At the ML-r2SCAN level, the (100) surface of SrW2TeO9 (P21) (from the bulk band edges) shows an ionization energy of 8.15 eV.